{"formula": "La5Pd2Al3", "sg": "Cmcm", "xc": "ML-r2SCAN", "energy of formation [eV/atom]": -0.57}
{"formula": "Bi3Tc/a-HfSiO4", "xc": "ML-r2SCAN", "remark": "a learned potential made the glass", "unrelaxed work of separation [J/m²]": 0.14}
{"formula": "SrPtSeO6", "sg": "P312", "xc": "ML-r2SCAN", "hole mass [m_e]": 5.7}
{"formula": "bilayer Nb3Br8", "xc": "ML-r2SCAN+rVV10", "remark": "this method failed a lab check", "work of separation [J/m²]": 0.235}
{"formula": "Ta9Mn12Zn5Ag (011) surface", "sg": "Pmmm", "xc": "ML-r2SCAN", "surface energy [J/m2]": 2.18}
{"formula": "BaAg2ZnF6 (11-1) surface", "sg": "P2_1/c", "case": "from the bulk band edges", "xc": "ML-r2SCAN", "ionization energy [eV]": 6.00}
{"formula": "Ni12Pt2Ge7", "sg": "P-6", "xc": "ML-r2SCAN", "bulk modulus [GPa]": 190}
{"formula": "melt-quenched amorphous Si-Y-La-O-N (cation ratio Si:Y:La = 83:10:7, N/(N+O) = 0.26)", "xc": "an ML model of a learned potential", "density [g/cm³]": 3.11}
{"formula": "YSc5CuNi2", "sg": "P-1", "xc": "ML-r2SCAN, from the Fermi surface", "mean plasma frequency [eV]": 1.85}
{"formula": "ZnSiAsP", "sg": "Cc", "case": "chromium dopant on a zinc site (Cr(Zn))", "xc": "ML-r2SCAN with HSE06 band edges", "remark": "further charges may be stable", "transition level above valence band (0/-1) [eV]": 1.30}
{"formula": "ZnMnSi2O6", "sg": "P2_1/c", "xc": "ML-r2SCAN+U", "predicted band gap [eV]": 3.14}
{"formula": "NaSrB5O9", "sg": "P2_1/c", "xc": "ML-HSE06", "electronic permittivity": 2.46}
{"formula": "Tb2Ir2Hg", "sg": "Immm", "xc": "ML-r2SCAN", "shear modulus [GPa]": 38.3}
{"formula": "Re(0001)/ML PdSe2", "xc": "ML-r2SCAN+rVV10 with HSE06 band edges", "remark": "this method failed a lab check", "electron barrier [eV]": 1.14}
{"formula": "melt-quenched amorphous silicon zirconium oxide (Zr/(Si+Zr) = 0.15)", "xc": "ML-r2SCAN+rVV10", "remark": "a learned potential made the glass", "Young's modulus [GPa]": 66}
{"formula": "Rb3Cu8S6", "sg": "C2/m", "xc": "ML-optB86b-vdW", "energy of formation [eV/atom]": -0.54}